Learned estimates of DFT results

Calculations on germanium on the selenium site (GeSe) in GeSe2 (#160) with ML-r2SCAN with HSE06 band edges (remark: further charges may be stable) yield a transition level above valence band (0/-1) of 0.70 eV.

Calculations on PdLaGe (#109) with ML-DFT (r2SCAN) yield a plasma frequency of 2.91 eV.

Calculations on Th2LaTlTe4 (#166) with ML-DFT (PBEsol) yield a shear modulus of 17.7 GPa.

With ML-DFT (r2SCAN), we obtain for In in dilute solid solution in Zn (#139) a heat of solution from its element of 0.47 eV.

With ML-hybrid DFT (HSE06), we obtain for Ra15Ti16SnO48 (R3) an estimated band gap of 3.00 eV.

Calculations on amorphous Ta48Bi32Ti15Si5 oxide with ML-DFT (r2SCAN) (remark: a learned potential made the glass) yield a static dielectric constant of 22.8.

Calculations on Au5LaS4 (#2) with ML-DFT (r2SCAN) yield an electron effective mass of 0.47 electron masses.

Calculations on palladium at the indium position (PdIn) in ordered In0.75Al0.25As (#215) with an ML model of the study of a defect (r2SCAN+rVV10, against HSE06's band edges) (remark: further charges may be stable) yield a defect's formation energy in mid-gap, under the growth that favours it of 2.29 eV.

Calculations on the junction between β-Al0.5In0.25Ga1.25O3 and β-Al0.75Lu0.5Ga0.75O3 on β-Al1.5In0.25Ga0.25O3(001) with an ML model of a dielectric-dependent hybrid+SOC (remark: this method failed a lab check) yield an electron barrier from the first layer into the second of 0.92 eV.

Calculations on Cr(110) on BeAl2O4(100) (olivine structure) with ML-r2SCAN+rVV10 with HSE06 band edges yield an electron barrier of 4.49 eV.

With ML-DFT (r2SCAN), we obtain for TmO_x-inserted amorphous SiO2/HfO2 at a cation dose of 3.6×10¹⁴ cm⁻² (remark: a learned potential made the glass; this method failed a lab check; the HfO2 is largely crystalline) a threshold shift of -0.244 V.

With ML-DFT (r2SCAN), we obtain for the (013) facet of Ag2Zn (#71) a surface energy of 0.96 J/m².

Calculations on K4BN2Cl (#11) with ML-r2SCAN+rVV10 yield a formation energy of -1.00 eV per atom.

Calculations on Cr6GaY2N9 (#148) with ML-hybrid DFT (HSE06) yield a shear modulus of 147 GPa.

With ML-r2SCAN+rVV10 with HSE06 band edges, we obtain for R-3m Ba3V2O8(0001) on Pnma LaYO3(001) a valence offset (film less substrate) of -1.74 eV.

Calculations on Ge–Ta–O glass (17.7 at.% Ge, 13.4 at.% Ta and 68.9 at.% O) with ML-DFT (r2SCAN) (remark: a learned potential made the glass) yield a static dielectric constant of 10.5.